Neural-network predictions for known or invented materials:

ML-r2SCAN+rVV10 run on monoclinic RbGeBiSe₃ in No. 11 finished: estimated minimum direct energy gap = 1.2 eV
ML-r2SCAN shifted to the HSE06 gap run on monoclinic RbTlP₂S₇ in No. 4 finished: α_direct at λ = 589 nm = 0 per μm
ML-r2SCAN+rVV10 shifted to the HSE06 gap run on triclinic BaMoO₂F₅ in No. 1 finished: direct absorption edge (α = 1 μm⁻¹) = 3.9 eV
ML-r²SCAN run on orthorhombic KMgGaF₆ in No. 74, at 300 K finished: lattice thermal conductivity κL = 1.6 W/(m K)